According to ML-r2SCAN meta-GGA, SrGd2Ge3Pt2Au (Amm2) has a colour CIELAB (L*) of 75.
At the ML-r2SCAN+rVV10 level, Ba4H2S5 (R3) shows an elastic constant (C13) of 25 GPa.